In place of calculations or measurements, all entries below give a machine-learned model's estimate of what the named method would yield. Some random noise has been added.

System: an interstitial Zn atom where CuAl meets Si(001) (remark: an idealized interface); functional: surrogate r2SCAN; dopant segregation energy: about -1.9 eV.
For interstitial Mn next to interstitial Ti in monoclinic HfO2 (P21/c), we find the surrogate HSE06 binding energy (positive if they attract) (between neutral defects) to be 0.5 eV.
With exchange and correlation described by surrogate r2SCAN+rVV10, the work of separation (relaxed, with the impurity staying on whichever surface gives the lower energy) for Ta-terminated Ta2N(10-11) covered first with 14.1 B atoms per square nanometre and then with Sr(111) (remark: this method has passed no lab check, and failed one on pairs that react) is 2.33 J/m².
The predicted film-substrate work of separation (including relaxation, with the impurity remaining on the surface where it is more stable) for quartz-type SiO2(0001) covered first with 11.3 atoms/nm² of B and then with Co(0001) (remark: this method failed a lab check: a work of adhesion's change between two substrates), using surrogate r2SCAN+rVV10, is 0.14 J/m².
For an interface between a-SnO2 and Si(001) containing an interstitial Li atom (remark: an idealized interface; a learned potential made the glass), surrogate r2SCAN gives the segregation energy (dopant energy at the best interface site minus that inside the semiconductor) as -2.5 eV.
The surrogate HSE06 number for the Eb for neutral pair from neutral constituents (positive if bound) of the Vac_As-P_Al associate in Al1 As1 is 2.8 eV.
Turning to one Al atom in an interstitial position in the interfacial region of ZrSi (FeB type)/Si(110) (remark: an idealized interface), the surrogate r2SCAN segregation energy (energy change on moving the dopant from inside the semiconductor to its most stable interface site) amounts to about -2.22 eV.
The short answer is that the surrogate HSE06 binding energy (energy released on pairing) for neutral defects for the complex formed by Hf in an interstitial position and Mo in an interstitial position in gallium(III) nitride is 2.0 eV.
The entry for Cr on Si's site next to interstitial Cu in diamond cubic Si (Fd-3m) records the surrogate HSE06 complex binding energy (neutral pair from neutral constituents, positive if bound) as 2.9 eV.
The surrogate HSE06 result for the binding energy of the complex (energy cost of separating the pair) for neutral pair from neutral constituents of the Cl–O complex (Cl<sub>i</sub>–O<sub>i</sub>) in diamond cubic elemental silicon is 0.6 eV.
